# Learned estimates of DFT results

With ML-r2SCAN, we obtain for LiCr5S8 (space group C222) a highest phonon frequency of 413 cm-1.
Calculations on NiCuGa2 (space group Pmmn) with ML-r2SCAN yield a density of 8.46 g/cm³.
With ML-r²SCAN+rVV10, we obtain for NaLi5P2 (space group P4/mmm) an electron mass (in the ab plane) of 0.41 m_e.
Calculations on CdGdO3 (space group P-1) with ML-r²SCAN+U yield a distance to the next valence band of its spin of 0.072 eV.
With ML-r2SCAN, we obtain for Ca2Pd4IrSn3 (space group P-4m2) a transverse sound speed of 1.43 km/s.
With ML-r²SCAN+rVV10, we obtain for ScNbTe4 (space group P-3m1) a reflectance (633 nm) of 36.9 %.
With ML-r2SCAN, we obtain for TlCrO4(OH) (space group P21/c) a magnetisation of 0.007 T.
With ML-r²SCAN+U, we obtain for VO(SO3) (space group P21/c) (at 300 kelvin) a four phonon percent of heat carrying phonons scattering of 26.5.
Calculations on TiAsAl6 (space group P4/mmm) with ML-r2SCAN yield a daylight through a 10 nm film of 9.4 %.
With ML-r²SCAN+rVV10, we obtain for Ta(110)/ZrSi(210) (remark: this method failed a lab check) a contact angle of 69 degrees.
Calculations on Co9Si4B2 (space group I-42m) with ML-r2SCAN yield an interband ε2 (5 eV) of 9.3.
With ML-r²SCAN+U, we obtain for Zr11AlVCrO27 (space group R-3c) a lead of parallel spins over the best other order of 0 meV per magnetic atom.
With ML-r2SCAN, we obtain for Y4AlCo8 (space group C2/c) a lowest plasma frequency of 1.78 eV.
Calculations on SrInIr2Mg4 (space group R-3m) with ML-r2SCAN yield a width of hyperbolic range of 0.000 eV.
With ML-r2SCAN, we obtain for Pd3Co5 (space group Cmmm) a hydrostatic bulk modulus of 189 GPa.
Calculations on a (-111) slab of Bi4(As2Se6)3 (space group P-1) with ML-r²SCAN+rVV10 yield a filled surface states above valence top of 0.143 eV.